Machine-learning estimates, not calculations

Compound; Symmetry; System; Theory; Result
bixbyite In2O3; Ia-3; Si on O's site next to Ta on In's site; estimated HSE06; binding energy (positive if they attract) (Si_O(-1) + Ta_In(+2) → Si_O–Ta_In(+1)) 1.2 eV
h-BN; -; Ni(i)-C(N) associate; ML-HSE06; binding energy (positive if they attract) (C_N(0) + Ni_i(+1) → C_N–Ni_i(+1)) 1.87 eV
InGaZnO4; #10; Cd(Zn)-Be(In) associate, an ordered alloy; ML-predicted HSE06; binding energy (positive if they attract) (Be_In(+1) + Cd_Zn(0) → Be_In–Cd_Zn(+1)) 0.35 eV
β-Ga2O3; -; La(Ga)-Ge(Ga) associate; surrogate HSE06; binding energy (positive if they attract) (Ge_Ga(+1) + La_Ga(+1) → Ge_Ga–La_Ga(+2)) -0.14 eV
GaN; -; Mn(i)-Ta(Ga) associate; surrogate HSE06; binding energy (positive if they attract) (Ta_Ga(+1) + Mn_i(0) → Ta_Ga–Mn_i(+1)) 0.83 eV
ZnO; -; Ti(Zn)-Sc(Zn) associate; surrogate HSE06; binding energy (positive if they attract) (Sc_Zn(+1) + Ti_Zn(+2) → Sc_Zn–Ti_Zn(+3)) -0.84 eV
4H-SiC; -; H(i)-Bi(Si) associate; ML-estimated HSE06; binding energy (positive if they attract) (Bi_Si(+1) + H_i(-1) → Bi_Si–H_i(0)) 1.01 eV
monoclinic ZrO2; #14; Zr(i)-Sb(Zr) associate; surrogate HSE06; binding energy (positive if they attract) (Sb_Zr(-1) + Zr_i(0) → Sb_Zr–Zr_i(-1)) 0.96 eV
Si; -; N(i)-La(Si) associate; ML-HSE06; binding energy (positive if they attract) (Fermi level at the valence band's top) 1.12 eV
tetragonal SrTiO3; #140; Na(Sr)-Be(Ti) associate; ML-HSE06; binding energy (positive if they attract) (Fermi level at the host's own trapped hole's level) 0.33 eV
Ge; -; F(i)-Sn(Ge) associate; ML-estimated HSE06; binding energy (positive if they attract) (Sn_Ge(0) + F_i(+1) → Sn_Ge–F_i(+1)) -0.02 eV
ferroelectric orthorhombic HfO2; -; Ti(Hf)-S(O) associate; ML-estimated HSE06; binding energy (positive if they attract) (S_O(+6) + Ti_Hf(0) → S_O–Ti_Hf(+6)) 1.49 eV